# Output of a DFT surrogate for real and hypothetical materials (not simulated directly)

Formula, Symmetry, System, Theory, WF [eV]
Hf3Ge, I-4, (100) surface, ML-r2SCAN, 3.63
ordered RhSn0.5Ge0.5(10-1) surface, No. 4, -, ML-r2SCAN+rVV10, 4.70
Al5Co(10-10) surface, No. 150, -, ML-r2SCAN, 4.21
MoN5Co3(130) surface, No. 44, -, ML-r2SCAN, 5.07
Nb3ScSr4O12(100) surface, No. 229, -, ML-r2SCAN, 2.18
Rh2ZnSc(100) surface, No. 139, -, ML-r2SCAN, 4.19
WNaN2(10-17) surface, No. 166, -, ML-r2SCAN, 2.49
Al6GaMg(001) surface, No. 38, -, ML-r2SCAN, 4.09